C18H20N8PdO2 in P63mc | ML-r²SCAN+rVV10 shifted to the HSE06 gap | Abbe number (νd) 24.3